Estimates from a network trained on simulations.

GaBTe₂ (space group P-6m2)
functional: ML-DFT (r2SCAN)
bulk modulus: 23.7 GPa

ZrGePo (space group P4/nmm)
functional: ML-DFT (r2SCAN)
bulk modulus: 47.3 GPa

Be₄Ga₃NiSb₃As (space group P4/mmm)
functional: ML-r2SCAN+D4
bulk modulus: 73 GPa

Pt₅Co (space group C2/m)
functional: ML-DFT (r2SCAN)
bulk modulus: 253 GPa

Na4B4S3O (space group I4/mmm)
functional: ML-DFT (r2SCAN)
bulk modulus: 43.5 GPa

ScPt₂Ga₂ (space group P2₁/m)
functional: ML-DFT (r2SCAN)
bulk modulus: 139 GPa

Sm₃InS₆ (space group R3)
functional: ML-DFT (r2SCAN)
bulk modulus: 73 GPa

Mn₁₂Ge₅ (space group I4/m)
functional: ML-DFT (r2SCAN)
bulk modulus: 79 GPa

SnCaF₇ (space group P2₁)
functional: ML-r2SCAN+rVV10
bulk modulus: 44.4 GPa

Sr₄Ac₃DyIn₈ (space group Fm-3m)
functional: ML-DFT (r2SCAN)
bulk modulus: 38.4 GPa

Li₄CrVO₆ (space group C2)
functional: ML-r2SCAN+U
bulk modulus: 120 GPa

Cs₇LuMg₂Se₃S₄ (space group P2₁/m)
functional: ML-r2SCAN+rVV10
bulk modulus: 21.4 GPa

Y6Zn3Ga2Ni4 (space group Cmmm)
functional: ML-DFT (r2SCAN)
bulk modulus: 81 GPa

Li₅GaS₄ (space group P2₁/c)
functional: ML-r2SCAN+rVV10
bulk modulus: 38.3 GPa

Sr₂Li₆AlSi (space group R-3m)
functional: ML-DFT (r2SCAN)
bulk modulus: 24.0 GPa

Sr9Ni8SbAs15 (space group I4mm)
functional: ML-DFT (PBEsol)
bulk modulus: 68 GPa